These calculated values have been blurred a little, so none is exact

wurtzite GaN, N interstitial directly beside substitutional As on the N site by approximate HSE06 (remark: As_N–N_i(+3) has rearranged away from the named sites) -> complex binding energy for total charge +3 1.93 eV
α-Al2O3, substitutional N on the O site in the first coordination shell of N at a site normally held by O by approximate HSE06 -> complex binding energy, N_O(0) + N_O(0) → N_O–N_O(0) 1.11 eV
tetragonal SrTiO3 (I4/mcm), Sc on the Ti sublattice in the first coordination shell of F at a site normally held by O by approximate HSE06 (remark: sensitive to the host's soft mode; the perfect host can distort, which the reference lacks) -> binding energy (Fermi level at the conduction band's bottom) -0.11 eV
quartz (SiO2) (P3221), As replacing a Si atom paired with a F atom at an interstitial site by approximate HSE06 (remark: the host may rearrange around As_Si–F_i(-2); F_i can rearrange into a lower defect) -> binding energy (attraction positive) for As_Si(-1) + F_i(-1) → As_Si–F_i(-2) -0.54 eV